Surrogate-model predictions

1. P63cm YInO3(10-10)/Fm-3m PbS(100) stack: estimated r2SCAN+rVV10 interface separation energy 0.73 J m-2
2. P63/mmc Ti(10-11)/I4/mmm Sr3Ti2O7(001) stack: estimated r2SCAN+rVV10 (remark: this method failed a lab check: work of separation) interface separation energy 2.07 J m-2
3. TiN(001) on MoO2(100) (tugarinovite structure): estimated r2SCAN+rVV10 (remark: this method has passed no lab check, and failed one on pairs that react) work of interfacial separation per unit area 2.07 J m-2
4. Cmcm VB(001)/P-3m1 CaZn2As2(10-11) stack: estimated r2SCAN+rVV10 (remark: this method failed a lab check: work of separation) interface separation energy 2.05 J m-2
5. Fm-3m Co2MnSi(111)/Fm-3m CoSi2(110) stack: estimated r2SCAN+rVV10 interface separation energy 4.47 J m-2
6. I41/amd Sn(100)/I41/a BaAu2O4(110) stack: estimated r2SCAN+rVV10 (remark: this method failed a lab check: work of separation) interface separation energy 2.07 J m-2
7. P63/mmc K3P(10-10)/Pbcn Rh2O3(100) stack: estimated r2SCAN+rVV10 interface separation energy 0.91 J m-2
8. Al(001) on a Si3N4(0001) (β-silicon nitride type) substrate: estimated r2SCAN+rVV10 (remark: this method failed its lab check) work of interfacial separation per unit area 1.62 J m-2
9. P63/mmc Ho(10-11)/Fm-3m TiN(100) stack: estimated r2SCAN+rVV10 interface separation energy 2.28 J m-2
10. Cr(110) on BN(110) (zinc blende structure): estimated r2SCAN+rVV10 (remark: this method failed its lab check) work of interfacial separation per unit area 3.18 J m-2
11. F-43m GaAs(111)B on R-3m TlSbTe2(0001): estimated r2SCAN+rVV10 interface separation energy 0.53 J m-2
12. Pm-3n V3Si(110)/Pm-3m TbHg(100) stack: estimated r2SCAN+rVV10 interface separation energy 3.44 J m-2
13. Li(110) on a delafossite-type PtCoO2(01−12) substrate: estimated r2SCAN+rVV10 (remark: this method has passed no lab check, and failed one on pairs that react) work of interfacial separation per unit area 2.65 J m-2
14. Fm-3m LaS(100) on Im-3m Ta(100): estimated r2SCAN+rVV10 interface separation energy 1.89 J m-2
15. Fm-3m TaN(100)/Cmc21 BaZnF4(110) stack: estimated r2SCAN+rVV10 (remark: this method failed a lab check: work of separation) interface separation energy 1.21 J m-2
16. P63/mmc MnBi(10-10) on I4/mmm In(110): estimated r2SCAN+rVV10 interface separation energy 1.01 J m-2
17. Fm-3m Ca(111)/I4/mcm Zr2Si(101) stack: estimated r2SCAN+rVV10 interface separation energy 1.8 J m-2
18. Fm-3m Cu(111)/Pnma Mg2SiO4(100) stack: estimated r2SCAN+rVV10 (remark: this method failed a lab check: work of separation) interface separation energy 0.88 J m-2
19. Fm-3m Pd(100) on Pm-3n V3Sn(100): estimated r2SCAN+rVV10 interface separation energy 4.44 J m-2
20. I-43d Cu15Si4(100)/Pm-3m RbCaF3(100) stack: estimated r2SCAN+rVV10 (remark: this method failed a lab check: work of separation) interface separation energy 0.63 J m-2
21. Fm-3m Rh(100)/Fdd2 Sr3As4(110) stack: estimated r2SCAN+rVV10 (remark: this method failed a lab check: work of separation) interface separation energy 2.66 J m-2
22. Fdd2 PtF4(010) on Pnma BaI2(001): estimated r2SCAN+rVV10 interface separation energy 1.27 J m-2
23. R-3c Ni3C(01-12) on Pnnm FeAs2(001): estimated r2SCAN+rVV10 (remark: this method failed a lab check: work of separation) interface separation energy 3.22 J m-2
24. I4/m Zr5Te4(100)/I-42d ZnSiAs2(110) stack: estimated r2SCAN+rVV10 (remark: this method failed a lab check: work of separation) interface separation energy 0.93 J m-2